Estimates, from a fitted model

# ML-estimated incompressibility [gigapascals]; ML-estimated highest phonon frequency [wavenumbers]; ML-estimated thermal conductivity [W/(cm K)]; ML-estimated Debye temperature Θ_D [K]; ML-estimated Knoop hardness [GPa]
GdCd4Bi3O10, 90, 620, 0.011, 276, 4.25
Lu4Al4Bi2S15, 55, 460, 0.009, 257, 2.90
KNaMgC2O6 [R-3m], 57, 1400, 0.024, 475, 3.04
As2PdF12, 18, 770, 0.020, 227, 2.31
tetragonal TeIrIn5 [P4/mmm, #123], 61, 180, 0.10, 182, 2.39
AlKO6Se2, 39, 890, 0.021, 355, 3.83
Ge4Pb9, 43, 180, 0.014, 134, 1.13
ordered TiSi0.5Ge0.5C, 170, 680, 0.35, 675, 4.89